Calculated results with some random noise added

With approximate HSE06, we obtain for Y in place of one Hf atom beside Ti substituting for Hf in o-HfO2 (Pca21) a transition level above valence band (-2/-3) of 5.4 eV. Calculations on a complex of Y substituting for Hf and substitutional W on the Hf site at nearest-neighbour separation in HfZrO4 (Pc) (an ordered alloy) with approximate HSE06 yield a 0/-1 thermodynamic level below the CBM of 1.97 eV.